# Learned estimates of DFT results for real and hypothetical materials (not simulated directly)

[ML-r2SCAN] LiO2 [#71]: Im ε_inter at ħω = 3 eV = 0.55
[ML-r2SCAN] PrN2 [#227]: Im ε_inter at ħω = 3 eV = 2.6
[ML-r²SCAN+U+rVV10] MgMn2Se6 [#162]: Im ε_inter at ħω = 3 eV = 10
[ML-r2SCAN] Mg3Al2PdSn3 [#189]: Im ε_inter at ħω = 3 eV = 20
[ML-r2SCAN] CaRu6As4 [#187]: Im ε_inter at ħω = 3 eV = 15
[ML-r2SCAN] Ta3Ag4 [I4/mmm]: Im ε_inter at ħω = 3 eV = 14
[ML-r²SCAN+rVV10] Ag2CuSnSe3O [#8]: Im ε_inter at ħω = 3 eV = 3.9
[ML-r²SCAN+rVV10] La2Sc2CGa2 [#139]: Im ε_inter at ħω = 3 eV = 11
[ML-r2SCAN] SrRu2Se3 [#63]: Im ε_inter at ħω = 3 eV = 7.6
[ML-r2SCAN] Hf4GaP [#141]: Im ε_inter at ħω = 3 eV = 14
[ML-r2SCAN] Sr2Er3MgCo2Ge6 [#62]: Im ε_inter at ħω = 3 eV = 13
[ML-r²SCAN+rVV10] Al2ReTe3Pd14 [#11]: Im ε_inter at ħω = 3 eV = 13
[ML-r2SCAN] BaAu2Ni2 [C2/m]: Im ε_inter at ħω = 3 eV = 10
[ML-r2SCAN] DyPd5Sn [#123]: Im ε_inter at ħω = 3 eV = 14
[ML-r2SCAN] Sr2PdGa3 [#69]: Im ε_inter at ħω = 3 eV = 5.3
[ML-r2SCAN] YMg2Ga6 [P6/mmm]: Im ε_inter at ħω = 3 eV = 17
[ML-r²SCAN+U] Mn2UO6 [P-3m1]: Im ε_inter at ħω = 3 eV = 2.9
[ML-r2SCAN] Mg6Sc [#63]: Im ε_inter at ħω = 3 eV = 7.0
[ML-r2SCAN] ordered In0.5Ga2.5NbP [#65]: Im ε_inter at ħω = 3 eV = 23
[ML-r2SCAN] Ba2Au3GeAl4 [#115]: Im ε_inter at ħω = 3 eV = 10
[ML-r2SCAN] Y3Mg2P4 [#12]: Im ε_inter at ħω = 3 eV = 10
[ML-r2SCAN] La3PtIn5 [#189]: Im ε_inter at ħω = 3 eV = 14
[ML-r2SCAN] SrPt3Bi4O12 [#204]: Im ε_inter at ħω = 3 eV = 4.7
[ML-r2SCAN] Zr4AlNiN2 [#187]: Im ε_inter at ħω = 3 eV = 14